rhombohedral BaPb₂Br₆ [R3̄m, no. 166]
functional: ML-r2SCAN shifted to the HSE06 gap + SOC
birefringence in the long-wavelength limit: 0.068

cubic TiCr₃C₄ [Pm3̄m, no. 221]
functional: ML-r²SCAN
reflectance at 633 nm: 51.9 %

La2CoPtO5 [Cmc21]
functional: ML-r2SCAN+U shifted to the HSE06 gap
refractive index at 589 nm for light polarized along c: 2.54

orthorhombic Zn₂VN₃ [Cmc2₁, no. 36], Br-on-Zn substitution
functional: ML-r2SCAN with HSE06 band edges
remark: further charges may be stable
(0/1-) CTL below the CBM: 0.80 eV